Vac<sub>Li</sub> migration in tetragonal AsGa<sub>2</sub>LiSe<sub>2</sub> [I-4m2] (ion charge: 2, path: the easiest) was studied in ML-r2SCAN on a learned potential's paths, where its migration barrier equals 0.81 eV.

As migration by the vacancy mechanism in ZrTi3As4 [Pm-3m] (path: the easiest) was studied in ML-r2SCAN on a learned potential's paths, where its migration barrier equals 1.92 eV.